To the reader: each result here is what a machine-learned model estimates the named functional would give, not a calculation or measurement. Some random noise has been added.

We consider C at an interstitial site and Na on a host lattice site on neighbouring sites in Si, for which the estimated HSE06 pair binding strength (energy by which the neutral pair lies below its separate neutral constituents) is 3.1 eV.
With the estimated r2SCAN functional, the dopant segregation energy (positive if the dopant prefers the semiconductor interior to every interface site) for the NiGe/Ge(111) heterointerface hosting the Zn_i defect (remark: an idealized interface) works out to -2.5 eV.
As for the Au(111)/MnP-type NiGe(011) interface after the addition of B at an areal density of 4.7 nm^-2 (remark: this method has passed no lab check, and failed one on pairs that react), the relaxed film-substrate work of separation with estimated r2SCAN+rVV10 comes out at 2.0 J/m².
Modelling a single Sc interstitial located at the Ge(111)/Sr boundary (remark: an idealized interface) with estimated r2SCAN, one finds that the segregation energy per atom (most stable interface position minus a position inside the semiconductor) is about -1.5 eV.
The estimated HSE06 value of the binding energy (neutral pair relative to its separate neutral parts, positive if bound) for an interstitial Zn atom with an interstitial Co atom as its nearest neighbour in SiGe is 1.2 eV.
At the estimated r2SCAN level, the relaxed work of separation (impurity left on the energetically preferred surface) for LaB6(111) (calcium hexaboride structure) covered first with F at a dose of 1.0e15 cm^-2 and then with Pb(001) (remark: not checked against measurements) is 0.3 J/m2.
Note on an extra Sc atom between lattice sites located at the Si(111)/PdH boundary (remark: an idealized interface): interfacial dopant segregation energy with estimated r2SCAN is about -3.49 eV.
